Estimates, from a fitted model

Each compound, then its ML-estimated fusion temperature [kelvin]
BaIn2GeS6 1267
PI3O 429
CsLaTmSb3S11 1058
RbCdI3 (space group Pnma) 651
HgC2O2N2 511
C4I2O3 489
KRh2 (space group Imma) 1247
ZrAg2 1462
Ca6HgAs3I4Cl 1303
Gd2InCu2Au5 1384
SrSn2O5 2015
BaI3Tl 774
Ti3Bi2 1514
Ga6SnHg3Se14 1130
Cs2NdBr5 988
Fe0.39Ni0.61 1634
TeCo2 1246
HfS1.93Te0.07 1760
Au5Sn3 766
K2LiFeF6 1024
EuSiHgSe4 1142
CsSn2I5 645
Hf0.8Zr0.2C0.94 3896
Sc10S19 1678